Rb3KAg2As2 [Pm], (001) surface
functional: ML-r2SCAN+rVV10
ionization potential: 1.92 eV

ScZr2N3I2 [R3m], (10-14) surface
functional: ML-r2SCAN
ionization potential: 5.02 eV